Surrogate-model predictions

With ML-predicted HSE06, we obtain for Re on the Ga site paired with Zr in place of one Ga atom in β-Ga2O3 (remark: shallow levels aren't counted) a +2/+1 ionization level above the VBM of 3.17 eV.

Calculations on an In atom occupying a Sn site beside Be replacing a Sn atom in rutile SnO2 with surrogate HSE06 (remark: shallow levels aren't counted) yield a transition level for -2/-3 relative to the VBM of 2.06 eV.

With ML-HSE06, we obtain for the Cr_i defect as a nearest neighbour of the Pt_C substitutional defect in 4H-SiC a binding energy of the complex formed via Pt_C(+1) + Cr_i(+2) → Pt_C–Cr_i(+3) of 0.21 eV.

With ML-predicted HSE06, we obtain for a complex of an iron interstitial and a nickel interstitial in rutile GeO2 a binding energy of the complex formed via Fe_i(+3) + Ni_i(+2) → Fe_i–Ni_i(+5) of -1.75 eV.